Neural-network predictions for real and hypothetical materials (not calculations).

Calculations on the iridium platinum silicide IrPt3Si4 [I4/mmm] with ML-DFT-r2SCAN yield a predicted bandgap of 0.00 eV.
Calculations on the tantalum ruthenium boride TaRu2B2 [P4/mbm] with ML-DFT-r2SCAN yield a predicted bandgap of 0.00 eV.
With ML-DFT-r2SCAN, we obtain for the yttrium scandium chromium oxide Y8Sc23CrO48 [P2] a predicted bandgap of 3.01 eV.
Calculations on Sr4BeAl2Zn3Sb2Se7 [I-4] with ML-DFT-r2SCAN yield a predicted bandgap of 1.13 eV.
Calculations on W2Rh5 intermetallic [R-3m] with ML-r²SCAN+rVV10 yield a predicted bandgap of 0.00 eV.
Calculations on the yttrium nickel germanide Y2Ni2Ge3 [C2/m] with ML-DFT-r2SCAN yield a predicted bandgap of 0.00 eV.
Calculations on the calcium copper manganese oxide Ca2CuMnO4 [Pna21] with ML-r²SCAN+U yield a predicted bandgap of 1.30 eV.
Calculations on Rb3BeF5 [I4/mcm] with ML-DFT-r2SCAN yield a predicted bandgap of 6.94 eV.
With ML-DFT-r2SCAN, we obtain for CaPd7PtAu9 [Pmma] a predicted bandgap of 0.00 eV.
Calculations on the indium gallium scandium phosphide In17GaSc18P36 [Pm] with ML-r²SCANh yield a predicted bandgap of 1.39 eV.
Calculations on MgCdSn2Sb2P2 [I212121] with ML-DFT-r2SCAN yield a predicted bandgap of 0.44 eV.
Calculations on Y10Tl5Ge2Bi3O35 [P-1] with ML-DFT-r2SCAN yield a predicted bandgap of 1.37 eV.
With ML-r²SCAN+rVV10, we obtain for C22H28N2O4 [P-1] a predicted bandgap of 2.86 eV.
With ML-DFT-r2SCAN, we obtain for the ruthenium selenide Ru8Se15 [Ccce] a predicted bandgap of 0.00 eV.
With ML-DFT-r2SCAN, we obtain for CuSi3P4 [Fmm2] a predicted bandgap of 0.00 eV.
With ML-DFT-r2SCAN, we obtain for La4ZnBi intermetallic [C2/m] a predicted bandgap of 0.00 eV.
Calculations on Mn3Nb4ZnP2O20 [R3m] with ML-r²SCAN+U yield a predicted bandgap of 0.72 eV.
Calculations on CaCrF4 [C2/c] with ML-r²SCAN+U yield a predicted bandgap of 2.89 eV.
Calculations on the scandium iridium oxide Sc2IrO5 [Cc] with ML-DFT-r2SCAN yield a predicted bandgap of 0.17 eV.
With ML-r²SCAN+rVV10, we obtain for C7H6ClN5Zn [Cc] a predicted bandgap of 3.94 eV.
With ML-r²SCAN+U, we obtain for the manganese lanthanum oxide MnLa2O4 [Pc] a predicted bandgap of 2.31 eV.
Calculations on cobalt(IV) oxide (CoO2) [C2/m] with ML-r²SCAN+rVV10 yield a predicted bandgap of 0.27 eV.
With ML-r²SCAN+U, we obtain for RaCoP4ClO9 [P21] a predicted bandgap of 2.98 eV.
With ML-r²SCAN+rVV10, we obtain for BaAuP [Cmcm] a predicted bandgap of 0.00 eV.